Ba4Fe2Sn2O11 (I4/mmm), Cl on O's site
functional: ML-DD-RSH-CAM
remark: further charges may be stable
(0/−1) thermodynamic transition level above the valence band edge: 3.91 eV

orthorhombic Ga2GeO5 (Cmcm), H_{i}
functional: ML-DD-RSH-CAM
remark: further charges may be stable
(0/−1) thermodynamic transition level above the valence band edge: 6.04 eV

MnRu2O5 (Pbcn), interstitial O
functional: ML-r2SCAN with HSE06 band edges
remark: further charges may be stable
(0/−1) thermodynamic transition level above the valence band edge: 1.06 eV

GaS (P63/mmc), S vacancy
functional: ML-DD-RSH-CAM
remark: further charges may be stable
(0/−1) thermodynamic transition level above the valence band edge: 2.08 eV

orthorhombic SrCaSn (Pnma), Li_{Ca}
functional: ML-HSE06
remark: further charges may be stable
(0/−1) thermodynamic transition level above the valence band edge: 0.00 eV

tetragonal Ag2ZnGeS4 (I-4), N_{S}
functional: ML-r2SCAN with HSE06 band edges
remark: further charges may be stable
(0/−1) thermodynamic transition level above the valence band edge: 0.67 eV

monoclinic Cd2Si2AsP3 (C2), Nb_{Si}
functional: ML-HSE06
remark: further charges may be stable
(0/−1) thermodynamic transition level above the valence band edge: 1.54 eV

orthorhombic Cu2MnGeTe2Se2 (Fmm2), C_{Te}
functional: ML-HSE06
remark: further charges may be stable
(0/−1) thermodynamic transition level above the valence band edge: 0.16 eV

trigonal BaCu2SnO4 (P3121), V_{Cu}
functional: ML-HSE06
remark: further charges may be stable
(0/−1) thermodynamic transition level above the valence band edge: 0.30 eV

cubic diyttrium tricarbonate (I213), Cu_{O}
functional: ML-r2SCAN with HSE06 band edges
remark: further charges may be stable
(0/−1) thermodynamic transition level above the valence band edge: 4.97 eV

BaZrN2 (P4/nmm), K on Ba's site
functional: ML-r2SCAN with HSE06 band edges
remark: further charges may be stable
(0/−1) thermodynamic transition level above the valence band edge: 0.00 eV

monoclinic Rh2ZrS5 (C2/m), Rh_{S}
functional: ML-HSE06
remark: further charges may be stable
(0/−1) thermodynamic transition level above the valence band edge: 0.75 eV

tetragonal CdZnSe2 (P-4m2), O_{Zn}
functional: ML-r2SCAN+rVV10 with HSE06 band edges
remark: further charges may be stable
(0/−1) thermodynamic transition level above the valence band edge: 1.29 eV

rhombohedral K2ICl (R-3m), Se_{Cl}
functional: ML-r2SCAN+rVV10 with HSE06 band edges
remark: further charges may be stable
(0/−1) thermodynamic transition level above the valence band edge: 2.11 eV

CdSiAsP (Cc), C on As's site
functional: ML-HSE06
remark: further charges may be stable
(0/−1) thermodynamic transition level above the valence band edge: 0.01 eV

orthorhombic MgInFeO4 (Cmcm), V_{Mg}
functional: ML-DD-RSH-CAM
remark: further charges may be stable
(0/−1) thermodynamic transition level above the valence band edge: 2.34 eV

monoclinic Al7BN8 (Cm), Se_{N}
functional: ML-HSE06
remark: further charges may be stable
(0/−1) thermodynamic transition level above the valence band edge: 4.58 eV

Sr3B2S6 (C2/c), Li on Sr's site
functional: ML-r2SCAN with HSE06 band edges
remark: further charges may be stable
(0/−1) thermodynamic transition level above the valence band edge: 0.80 eV

tetragonal KGaTe2 (I4/mcm), V_{Ga}
functional: ML-r2SCAN+rVV10 with HSE06 band edges
remark: further charges may be stable
(0/−1) thermodynamic transition level above the valence band edge: 0.72 eV

InSb (F-43m), Mg on In's site
functional: ML-r2SCAN+rVV10 with HSE06 band edges
remark: further charges may be stable
(0/−1) thermodynamic transition level above the valence band edge: 0.03 eV

tetragonal strontium chloride fluoride (P4/nmm), H_{i}
functional: ML-r2SCAN with HSE06 band edges
remark: further charges may be stable
(0/−1) thermodynamic transition level above the valence band edge: 4.71 eV

InAlP2 (P-4m2), P vacancy
functional: ML-r2SCAN with HSE06 band edges
remark: further charges may be stable
(0/−1) thermodynamic transition level above the valence band edge: 1.68 eV

BaGeP2 (I-42d), interstitial Ge
functional: ML-r2SCAN with HSE06 band edges
remark: further charges may be stable
(0/−1) thermodynamic transition level above the valence band edge: 1.01 eV

cubic boron nitride (F-43m), V_{B}
functional: ML-HSE06
remark: further charges may be stable
(0/−1) thermodynamic transition level above the valence band edge: 1.83 eV